Estimates for ideal, clean interfaces

formula, method, remark, work of separation [J/m²]
ScSe(100) (Fm-3m)/CoGe(001) (C2/m) interface, surrogate r2SCAN+rVV10, -, 2.57
Zr5Si3(0001) (P6_3/mcm)/Zn3Mo2O9(001) (P2_1/m) interface, surrogate r2SCAN+rVV10, this method failed a lab check: work of separation, 3.3
VB2(10-11) (P6/mmm)/MgI2(01-11) (P-3m1) interface, surrogate r2SCAN+rVV10, this method failed a lab check: work of separation, 0.49
NbTe4(100) (P4/mcc)/Ta4N5(001) (I4/m) interface, surrogate r2SCAN+rVV10, -, 1.14
Sr(001) on top of YPO4(100), surrogate r2SCAN+rVV10, this method failed a lab check: a work of adhesion's change between two substrates, 0.76
Sc5Si3(0001) (P6_3/mcm)/Ti5Al2C3(0001) (R-3m) interface, surrogate r2SCAN+rVV10, -, 3.51
I4/mmm MoSi2(101) on Im-3m Na(110), surrogate r2SCAN+rVV10, -, 1.51
Ag(111) on top of LiTaO3(11−20), surrogate r2SCAN+rVV10, this method failed a lab check: a work of adhesion's change between two substrates, 0.68
KNdTe2(0001) (R-3m)/MgCl2(0001) (P-3m1) interface, surrogate r2SCAN+rVV10, -, 0.17
Al(001) on top of IrO2(100), surrogate r2SCAN+rVV10, "this method has passed no lab check, and failed one on pairs that react", 4.82
P-3m1 ZrTe2(0001) on P63/mmc Mg(10-10), surrogate r2SCAN+rVV10, -, 0.73
Al4C3(0001) (R-3m)/BeS(111)B (F-43m) interface, surrogate r2SCAN+rVV10, -, 1.7